| Formula | Space group | Functional | Vibrational energy at 0 K [meV atom⁻¹] |
|---|---|---|---|
| Ca3Ge3As2P4O24 | C2/m | ML-r2SCAN+U | 89 |
| Fe7 Ga6 Mo3 O24 Ru1 | Imma, No. 74 | ML-r2SCAN+U | 67.4 |
| Cr2 O6 Sn1 Sr1 | R3, No. 146 | ML-r2SCAN+U | 68.6 |
| ordered Ba0.25Sr0.75SnF4 | P4/nmm, No. 129 | ML-r2SCAN+rVV10 | 38.2 |